Estimated by a model fitted to DFT

surrogate r²SCAN+rVV10 run on CoSn₂(110) (I4/mcm) on ZrNi₃(0001) (P6₃/mmc) finished: work of separation = 3.31 J/m²
surrogate r²SCAN+rVV10 run on NbSe₃(001) (P2₁/m) on Ge₂As₂Te₅(0001) (P3̄m1) (remark: this method failed a lab check: work of separation) finished: work of separation = 0.32 J/m²
surrogate r²SCAN+rVV10 run on Cmcm NbB(010) on F-43m CdTe(100) (remark: this method failed a lab check: work of separation) finished: work of separation = 2.16 J/m²
surrogate r²SCAN+rVV10 run on NbAs(101) (I4₁md) on CuAlS₂(101) (I4̄2d) (remark: this method failed a lab check: work of separation) finished: work of separation = 1.68 J/m²
surrogate r²SCAN+rVV10 run on Zr(0001) on top of LaScO₃(100) (remark: this method failed a lab check: a work of adhesion's change between two substrates) finished: work of separation = 2.16 J/m²
surrogate r²SCAN+rVV10 run on Nb₅Se₄(110) (I4/m) on AgCd₂GaS₄(100) (Pmn2₁) (remark: this method failed a lab check: work of separation) finished: work of separation = 0.85 J/m²
surrogate r²SCAN+rVV10 run on ZnTe(110) (F4̄3m) on Li₂CN₂(101) (I4/mmm) finished: work of separation = 0.26 J/m²
surrogate r²SCAN+rVV10 run on Mg(0001) (P6₃/mmc) on SrY₂O₄(100) (Pnma) (remark: this method failed a lab check: work of separation) finished: work of separation = 0.63 J/m²
surrogate r²SCAN+rVV10 run on SrV₂O₆(001) (Pnma) on NiBr₂(0001) (R3̄m) finished: work of separation = 0.23 J/m²
surrogate r²SCAN+rVV10 run on Pm-3m CoAl(100) on Pmmn Cu3Sn(001) finished: work of separation = 4.06 J/m²
surrogate r²SCAN+rVV10 run on Fm-3m Cu(110) on Fm-3m Ag(100) finished: work of separation = 2.58 J/m²
surrogate r²SCAN+rVV10 run on NbSi₂(0001) (P6₂22) on MoTe₂(0001) (P6₃/mmc) (remark: this method failed a lab check: work of separation) finished: work of separation = 0.87 J/m²
surrogate r²SCAN+rVV10 run on Zr(0001) on RuO2(100) (rutile structure) (remark: this method has passed no lab check, and failed one on pairs that react) finished: work of separation = 5.8 J/m²
surrogate r²SCAN+rVV10 run on R-3c Al2O3(0001) on F-43m AgI(111)A finished: work of separation = 0.72 J/m²
surrogate r²SCAN+rVV10 run on Fd-3m ZrMo2(111) on P63/mmc Ta2GaC(0001) finished: work of separation = 6.23 J/m²
surrogate r²SCAN+rVV10 run on Pmc21 AlInN2(100) [wurtzite (11-20)] on P42/nmc HfO2(001) finished: work of separation = 2.11 J/m²